Surrogate-model predictions

{"formula": "ZnTiO₃(0001) covered by PdCu₃(100)", "xc": "surrogate r²SCAN+rVV10", "remark": "this method failed a lab check: work of separation", "separation work [J m-2]": 1.42}